1. HgS (P3221), Zn on Hg's site: an ML model of the study of a defect (r²SCAN+rVV10, against HSE06's band edges) (remark: further charges may be stable) defect formation energy E_f (EF at midgap, most favorable chemical potentials) 0.4 eV
2. CaYMgNbO6 (P21), interstitial Cl: an ML model of the study of a defect (r²SCAN, against HSE06's band edges) (remark: further charges may be stable) defect formation energy E_f (EF at midgap, most favorable chemical potentials) 5.4 eV
3. TlCsF4 (Pbcm), Hg dopant on a Tl site: an ML model of the study of a defect (r²SCAN, against HSE06's band edges) (remark: further charges may be stable) defect formation energy E_f (EF at midgap, most favorable chemical potentials) 0.5 eV
4. CuBSeS (Cc), H at an interstitial site, in the growth that favours it most: ML-r²SCAN with HSE06 band edges (remark: further charges may be stable) ΔHf (EF = E_VBM + Eg/2) 1.6 eV
5. GaBiTeO6 (P312), F dopant on a Te site, in the growth that favours it most: ML-r²SCAN with HSE06 band edges (remark: further charges may be stable) ΔHf (EF = E_VBM + Eg/2) 4.7 eV
6. PtSi3As2 (P1), C dopant on an As site, in the growth that favours it most: ML-r²SCAN with HSE06 band edges (remark: further charges may be stable) ΔHf (EF = E_VBM + Eg/2) 2.1 eV
7. Al5C3N (P63/mmc), Cu at an interstitial site: an ML model of the study of a defect (r²SCAN, against HSE06's band edges) (remark: further charges may be stable) defect formation energy E_f (EF at midgap, most favorable chemical potentials) 2.8 eV
8. CaSr2P2 (Ibam), S dopant on a P site, in the growth that favours it most: ML-r²SCAN+rVV10 with HSE06 band edges (remark: further charges may be stable) ΔHf (EF = E_VBM + Eg/2) 0.5 eV
9. Be3ZnTe4 (P3m1), H at an interstitial site: an ML model of the study of a defect (r²SCAN, against HSE06's band edges) (remark: further charges may be stable) defect formation energy E_f (EF at midgap, most favorable chemical potentials) 1.3 eV
10. Sr2GeSe2S (Cmc21), Sr vacancy, in the growth that favours it most: ML-r²SCAN+rVV10 with HSE06 band edges (remark: further charges may be stable) ΔHf (EF = E_VBM + Eg/2) 0.9 eV
11. AlGa7P8 (F-43m), Co dopant on an Al site: an ML model of the study of a defect (r²SCAN, against HSE06's band edges) (remark: further charges may be stable) defect formation energy E_f (EF at midgap, most favorable chemical potentials) 1.1 eV
12. magnesium orthogermanate (Mg2GeO4) (Pnma), Mg self-interstitial, in the growth that favours it most: ML-r²SCAN with HSE06 band edges (remark: further charges may be stable) ΔHf (EF = E_VBM + Eg/2) 1.5 eV
13. MoIn6O12 (R-3), Be at an interstitial site: an ML model of the study of a defect (r²SCAN, against HSE06's band edges, with one trapped carrier's self-interaction removed) (remark: further charges may be stable) defect formation energy E_f (EF at midgap, most favorable chemical potentials) -0.9 eV
14. SnBeAg2Te4 (I-4), Be vacancy, in the growth that favours it most: ML-r²SCAN+rVV10 with HSE06 band edges (remark: further charges may be stable) ΔHf (EF = E_VBM + Eg/2) 0.5 eV
15. Ca2OSe (Pmmn), Te dopant on a Ca site, in the growth that favours it most: ML-r²SCAN+rVV10 with HSE06 band edges (remark: further charges may be stable) ΔHf (EF = E_VBM + Eg/2) 2.7 eV
16. Zn7MgO8 (Cm), Li dopant on a Mg site, in the growth that favours it most: ML-r²SCAN with HSE06 band edges (remark: further charges may be stable) ΔHf (EF = E_VBM + Eg/2) 0.7 eV
17. rubidium monosilicide (RbSi) (I41/acd), Si vacancy, in the growth that favours it most: ML-r²SCAN with HSE06 band edges (remark: further charges may be stable) ΔHf (EF = E_VBM + Eg/2) 1.0 eV
18. indium(III) borate (InBO3) (R-3c), Sn dopant on an In site, in the growth that favours it most: ML-r²SCAN with HSE06 band edges (remark: further charges may be stable) ΔHf (EF = E_VBM + Eg/2) -0.7 eV
19. MgCu2SiSe3S (Cm), Zn dopant on a Cu site, in the growth that favours it most: ML-r²SCAN with HSE06 band edges (remark: further charges may be stable) ΔHf (EF = E_VBM + Eg/2) 0.9 eV
20. Be2MgS3 (Cc), Cr dopant on a Mg site, in the growth that favours it most: ML-r²SCAN with HSE06 band edges (remark: further charges may be stable) ΔHf (EF = E_VBM + Eg/2) 0.7 eV
21. AuGaZrO4 (Cm), interstitial O, in the growth that favours it most: ML-r²SCAN with HSE06 band edges (remark: further charges may be stable) ΔHf (EF = E_VBM + Eg/2) 0.8 eV
22. Nb2Mg4O9 (P-3c1), Hf dopant on a Nb site, in the growth that favours it most: ML-r²SCAN with HSE06 band edges (remark: further charges may be stable) ΔHf (EF = E_VBM + Eg/2) -0.2 eV
23. MgSe2 (R-3m), Fe on Mg's site, in the growth that favours it most: ML-r²SCAN+rVV10 with HSE06 band edges (remark: further charges may be stable) ΔHf (EF = E_VBM + Eg/2) 0.5 eV
24. Mo2WMgSe6 (P1), Mo self-interstitial, in the growth that favours it most: ML-r²SCAN+rVV10 with HSE06 band edges (remark: further charges may be stable) ΔHf (EF = E_VBM + Eg/2) 3.4 eV
25. Cs2Ba2Te3 (I4/mmm), Ba vacancy, in the growth that favours it most: ML-r²SCAN with HSE06 band edges (remark: further charges may be stable) ΔHf (EF = E_VBM + Eg/2) 1.2 eV
26. FeHg2AgS4 (I-42m), Na at an interstitial site: an ML model of the study of a defect (r²SCAN, against HSE06's band edges) (remark: further charges may be stable) defect formation energy E_f (EF at midgap, most favorable chemical potentials) 0.5 eV
27. Al2SbAs (I-42d), Te dopant on an As site: an ML model of the study of a defect (r²SCAN+rVV10, against HSE06's band edges) (remark: further charges may be stable) defect formation energy E_f (EF at midgap, most favorable chemical potentials) 0.4 eV
28. hafnium(IV) silicate (HfSiO4) (P-4m2), I dopant on an O site: an ML model of the study of a defect (r²SCAN, against HSE06's band edges) (remark: further charges may be stable) defect formation energy E_f (EF at midgap, most favorable chemical potentials) 5.0 eV
29. AlBe2CuS4 (I-4), Sn dopant on a Cu site: an ML model of the study of a defect (r²SCAN, against HSE06's band edges) (remark: further charges may be stable) defect formation energy E_f (EF at midgap, most favorable chemical potentials) 3.2 eV
30. HgMg3S4 (P-43m), Hg on Mg's site, in the growth that favours it most: ML-r²SCAN+rVV10 with HSE06 band edges (remark: further charges may be stable) ΔHf (EF = E_VBM + Eg/2) 0.1 eV
31. KRaAsS4 (P21/m), interstitial Ra, in the growth that favours it most: ML-r²SCAN+rVV10 with HSE06 band edges (remark: further charges may be stable) ΔHf (EF = E_VBM + Eg/2) 3.1 eV
32. Ga2SiS (I-42d), Mg dopant on a Ga site, in the growth that favours it most: ML-r²SCAN with HSE06 band edges (remark: further charges may be stable) ΔHf (EF = E_VBM + Eg/2) 1.8 eV